Rough figures, taken from calculations and perturbed at random

compound, symmetry, case, functional, remark, result
W, -, Pt–vacancy pair moving on the W sublattice, approximate r2SCAN meta-GGA, -, migration barrier (in all three dimensions) 1.79 eV
ordered crystalline InGaZnO4, P2/m, "interstitial Ar (Ar_{i}) diffusion, charge state 0", approximate r2SCAN meta-GGA, -, migration barrier (along [0 1 0]) 0.92 eV
diamond-cubic C, Fd-3m, "interstitial Fe (Fe_{i}) diffusion, charge state 0, unpaired electrons: 2", approximate HSE06 hybrid DFT, -, migration barrier (in all three dimensions) 0.61 eV
CdTe, -, "interstitial Cu (Cu_{i}) diffusion, charge state +1", approximate HSE06 hybrid DFT, -, migration barrier (in all three dimensions) 0.48 eV
tetragonal SrTiO3, I4/mcm, "interstitial Ca (Ca_{i}) diffusion, charge state +2", approximate r2SCAN meta-GGA, -, migration barrier (in all three dimensions) 1.31 eV
GaAs, -, "N–vacancy pair moving on the As sublattice, charge state +1", approximate r2SCAN meta-GGA, -, migration barrier (in all three dimensions) 2.4 eV
SiGe, F-43m, "Ga migration by the interstitial mechanism, ordered zinc-blende, charge +1", approximate r2SCAN meta-GGA, -, migration barrier (in all three dimensions) 1.57 eV
monoclinic HfO2, P21/c, "interstitial vanadium diffusion, charge state +2, unpaired electrons: 3", approximate r2SCAN meta-GGA, -, migration barrier (along [1 0 1]) 2.7 eV
rhombohedral YOF, R-3m, "interstitial Pd (Pd_{i}) diffusion, charge state 0", approximate r2SCAN meta-GGA, -, migration barrier (within the (0 0 1) plane) 1.43 eV
Ge, -, "interstitial C (C_{i}) diffusion, charge state 0, unpaired electrons: 2", approximate r2SCAN meta-GGA, -, migration barrier (in all three dimensions) 0.77 eV
orthorhombic YF3, Pnma, "interstitial P (P_{i}) diffusion, charge state -1", approximate r2SCAN meta-GGA, -, migration barrier (along [0 1 0]) 1.7 eV
rhombohedral LaAlO3, R-3c, "interstitial Mo (Mo_{i}) diffusion, charge state +2, unpaired electrons: 4", approximate HSE06 hybrid DFT, "If the spin changes on the way, to 2 unpaired electrons, the barrier in r2SCAN could be as low as 0.89 eV; If the spin changes on the way, to 2 unpaired electrons, the barrier in HSE06 could be as low as 0.89 eV; If the spin changes on the way, to 0 unpaired electrons, the barrier in r2SCAN in the smaller cell could be as low as 1.03 eV; In r2SCAN, in the smaller cell, this record's own spin lies at only 1.24 eV at the highest saddle of the path with 0 unpaired electrons", migration barrier (in all three dimensions) 1.9 eV